Estimated by a model fitted to DFT

Be on Ga's site next to interstitial Na in InGaZnO4 (P2/m) (an ordered alloy) was studied in estimated HSE, where its complex binding energy (isolated defects minus complex) for (Be$_{Ga}$–Na$_{i}$)$^{0}$ formed from Be$_{Ga}^{-}$ + Na$_{i}^{+}$ equals 0.78 eV.

Within surrogate HSE, the (Cl$_{N}$–C$_{N}$) defect complex in wurtzite AlN is found to have a complex binding energy (isolated defects minus complex) for (C$_{N}$–Cl$_{N}$)$^{-}$ formed from C$_{N}^{-}$ + Cl$_{N}^{0}$ of 0.32 eV.

Within estimated HSE, the (Y$_{Ga}$–La$_{Ga}$) defect complex in wurtzite GaN is found to have a complex binding energy (isolated defects minus complex) for neutral pair from neutral constituents of -0.05 eV.

Si on C's site next to interstitial Cu in C (Fd-3m) was studied in ML-predicted HSE, where its complex binding energy (isolated defects minus complex) for (Si$_{C}$–Cu$_{i}$)$^{0}$ formed from Si$_{C}^{0}$ + Cu$_{i}^{0}$ equals 0.18 eV.